Machine-learning estimates, not calculations

Calculations on Lu(10-10) on Ta3B2(110) with ML-estimated r2SCAN+rVV10 yield an interfacial work of separation of 4.4 J/m^2.

Calculations on TiW(110) [bcc (110)] on AuZn(110) with ML-estimated r2SCAN+rVV10 yield an interfacial work of separation of 3.9 J/m^2.

With ML-estimated r2SCAN+rVV10, we obtain for HfB2(11-20) on TaTe4(100) an interfacial work of separation of 1.4 J/m^2.

Calculations on MnPt(001) on TaNi2(001) with ML-estimated r2SCAN+rVV10 yield an interfacial work of separation of 4.3 J/m^2.

With ML-estimated r2SCAN+rVV10, we obtain for Fd-3m C(111) on Fm-3m Li3Sb(111) an interfacial work of separation of 1.9 J/m^2.

With ML-estimated r2SCAN+rVV10, we obtain for ScGe2(010) on La2BiO2(103) an interfacial work of separation of 1.4 J/m^2.

With ML-estimated r2SCAN+rVV10, we obtain for Nb2C(100) on Ba2TiSi2O8(110) (remark: this method failed a lab check: work of separation) an interfacial work of separation of 2.4 J/m^2.

With ML-estimated r2SCAN+rVV10, we obtain for P63/mmc MoTe2(0001) on I4/mmm Ba2ZrO4(001) an interfacial work of separation of 0.4 J/m^2.

Calculations on I4/mcm W2B(101) on I4/mmm NbPd3(112) with ML-estimated r2SCAN+rVV10 yield an interfacial work of separation of 4.4 J/m^2.

With ML-estimated r2SCAN+rVV10, we obtain for SiSe2(100) on BaCu2O2(100) an interfacial work of separation of 0.4 J/m^2.

Calculations on Dy2O2Te(103) on PrBr3(10-11) with ML-estimated r2SCAN+rVV10 yield an interfacial work of separation of 0.5 J/m^2.

With ML-estimated r2SCAN+rVV10, we obtain for Na(110) on InP(110) (remark: this method failed a lab check: work of separation) an interfacial work of separation of 1.1 J/m^2.

Calculations on V3B2(100) on Li2PdO2(001) with ML-estimated r2SCAN+rVV10 (remark: this method failed a lab check: work of separation) yield an interfacial work of separation of 3.2 J/m^2.

With ML-estimated r2SCAN+rVV10, we obtain for Zr(10-11) on Y4C5(010) an interfacial work of separation of 3.6 J/m^2.

With ML-estimated r2SCAN+rVV10, we obtain for Sm(0001) on Pd2Si(11-21) an interfacial work of separation of 3 J/m^2.

Calculations on P21/m ZrTe3(10-1) on I4/mmm BaO2(001) with ML-estimated r2SCAN+rVV10 (remark: this method failed a lab check: work of separation) yield an interfacial work of separation of 0.4 J/m^2.

With ML-estimated r2SCAN+rVV10, we obtain for monoclinic MoO2(010) on FeP2(001) (remark: this method failed a lab check: work of separation) an interfacial work of separation of 2 J/m^2.

Calculations on MoN(11-20) on K2SiF6(111) with ML-estimated r2SCAN+rVV10 (remark: this method failed a lab check: work of separation) yield an interfacial work of separation of 0.6 J/m^2.

Calculations on SrSn2As2(0001) on InP(111)B with ML-estimated r2SCAN+rVV10 (remark: this method failed a lab check: work of separation) yield an interfacial work of separation of 0.5 J/m^2.

With ML-estimated r2SCAN+rVV10, we obtain for GaAs(110) on Na2S(111) an interfacial work of separation of 0.3 J/m^2.

With ML-estimated r2SCAN+rVV10, we obtain for the PbWO4(101)–Be(0001) interface (remark: this method failed a lab check: a work of adhesion's change between two substrates) an interfacial work of separation of 0.6 J/m^2.

With ML-estimated r2SCAN+rVV10, we obtain for NdZn(111) on bcc W(100) an interfacial work of separation of 3.7 J/m^2.

With ML-estimated r2SCAN+rVV10, we obtain for YCo5(0001) on TiSi2(010) [Cmcm] an interfacial work of separation of 4.5 J/m^2.

With ML-estimated r2SCAN+rVV10, we obtain for Pm-3m MgAg(110) on Pnnm RuSb2(110) (remark: this method failed a lab check: work of separation) an interfacial work of separation of 1.6 J/m^2.

With ML-estimated r2SCAN+rVV10, we obtain for KMgH3(100) on LiH(100) an interfacial work of separation of 0.2 J/m^2.

Calculations on P63/mcm Ta5N6(0001) on R-3c NaNO3(0001) with ML-estimated r2SCAN+rVV10 (remark: this method failed a lab check: work of separation) yield an interfacial work of separation of 3 J/m^2.

With ML-estimated r2SCAN+rVV10, we obtain for Au(111) on Ti9Se2(010) an interfacial work of separation of 2.3 J/m^2.

Calculations on Sn(100) on ZrIr3(111) with ML-estimated r2SCAN+rVV10 yield an interfacial work of separation of 2.9 J/m^2.

With ML-estimated r2SCAN+rVV10, we obtain for the Ti-ended CaTiO3(010)–NiAl(110) interface (remark: this method failed a lab check: a work of adhesion's change between two substrates) an interfacial work of separation of 1.1 J/m^2.

With ML-estimated r2SCAN+rVV10, we obtain for MgO(100) on BaCu2O2(001) an interfacial work of separation of 0.8 J/m^2.

With ML-estimated r2SCAN+rVV10, we obtain for Pt5Se4(001) on TmMg(110) an interfacial work of separation of 3.2 J/m^2.

Calculations on HfRu(100) on CoGe(110) with ML-estimated r2SCAN+rVV10 yield an interfacial work of separation of 4.3 J/m^2.